Task: estimate the ML-r2SCAN result for GdAlO₂S (P4mm).
Answer: hole mass 1.02 m_e

Q: What does ML-r2SCAN give for the (0 0 1) surface of Au₄NiIr₅ (P2/c)?
A: The surface energy is 0.97 J/m2.

Q: What does ML-r2SCAN+rVV10 with HSE06 band edges give for a Tl substitutional on Bi (Tl_Bi) in BiInSe₃ (R3m) (in the growth that favours it most) (remark: further charges may be stable)?
A: The formation energy with Fermi level in mid gap is 0.23 eV.

Task: estimate the ML model of a dielectric-dependent hybrid with spin–orbit coupling result for the SrSn₀.₂₅Ti₀.₇₅O₃/SrHfO₃ heterojunction, pseudomorphic on PbHfO₃(001) (remark: this method failed a lab check).
Answer: electron barrier from the first layer into the second 2.26 eV

Q: What does ML-PBE0 give for La₂TiO₅ (Cmcm) (remark: without LO-TO splitting)?
A: The highest zone-center phonon frequency is 758 cm-1.

Q: What does ML-r2SCAN+rVV10 give for monolayer arsenene on ZrSiS?
A: The unrelaxed work of separation is 0.27 J/m².

Q: What does ML-r2SCAN give for Pt₇SnP₂ (I4/mmm)?
A: The bulk modulus is 217 GPa.

Q: What does ML-r2SCAN give for the (1 0 0) surface of TaNb₂Ge₃B₆ (I4mm)?
A: The work function is 4.42 eV.

Q: What does ML-r2SCAN with HSE06's shift give for amorphous Bi50Nb34Ge12La4 oxide (remark: a learned potential made the glass; this method failed a lab check)?
A: The estimated Tauc gap is 3.79 eV.

Q: What does ML-HSE06 give for Y₇TiGeW₇O₃₂ (P1)?
A: The estimated band gap is 1.58 eV.

Task: estimate the ML-r2SCAN+rVV10 result for melt-quenched amorphous Sb₀.₄₉Te₀.₁₈Se₀.₃₃ (remark: a learned potential made the glass).
Answer: Young's modulus 21.7 GPa

Q: What does ML-HSE06 give for FeAuSe₂ (Pna2₁)?
A: The electronic permittivity is 10.1.

Task: estimate the ML-r2SCAN with HSE06 band edges result for 3C-SiC (100) covered by Zr₃Ir (remark: this method failed a lab check).
Answer: electron barrier 0.34 eV

Task: estimate the ML-r2SCAN+U result for Fe₃Ge(PO₄)₆ (P-4).
Answer: shear modulus 31.9 GPa

Task: estimate the ML-r2SCAN+rVV10 result for melt-quenched amorphous Y₀.₉₃Al₀.₀₇O₁.₅ (remark: a learned potential made the glass).
Answer: formation energy -3.76 eV/atom

Task: estimate the ML-r2SCAN+rVV10 with HSE06 band edges result for the 1T-TaSe₂/monolayer GeS junction (remark: this method failed a lab check).
Answer: electron barrier 1.81 eV